Machine-learning estimates, not calculations

monoclinic ZrO₂, vanadium at an interstitial site complexed with F incorporated on the O sublattice; ML-HSE06; binding energy (Fermi energy at the conduction band edge, positive means attraction) 0.5 eV
monoclinic HfO2 (P21/c), Li on Hf's site next to interstitial H; estimated HSE06; binding energy (Fermi energy at the conduction band edge, positive means attraction) -0.28 eV
anatase TiO2 (I41/amd), Be on Ti's site next to Y on Ti's site; estimated HSE06; binding energy (neutral defects, positive means attraction) 1.13 eV
HfZrO4 (Pc), Be on Hf's site next to Ta on Hf's site, an ordered alloy; ML-HSE06; binding energy (Be(Hf)[+1] + Ta(Hf)[+1] -> (Be(Hf)-Ta(Hf))[+2], positive means attraction) 0.24 eV